Estimates, from a fitted model

# ML-estimated hardness [GPa]
SrW2 is 5.1
GeS6 is 0.93
Cu0.05As1.9Te2.02O0.88 is 1.43
Ba1.75Cu0.5SnSe2S2 is 2.17
Si12O (R-3m, rhombohedral) is 9.2
CeBaAgS3 is 2.16
BaYb4O7 is 8.3
MoBr6 (Pnma, orthorhombic) is 0.78
Na6Cr2Co2Si9O26 is 7.3
CeMg2 is 1.81
Mg(NO3)2 is 1.11
Ti2Mn (I4/mcm) is 4.83
HgO4Y2 (C2/m, monoclinic) is 5.4
EuCrCuSe3 is 2.51
Mn3N is 9.3
SrCeSe3 is 2.08
V3P is 11.9
Zr3GeC2 is 4.12
Ti3SiGe2 is 10.5
HfMnNb (Im-3m, cubic) is 6.6
Al6P is 3.87
EuAl4Pt2 is 7.4
Nb4InC3 is 4.02
Eu0.9Sr0.1MgSi is 3.69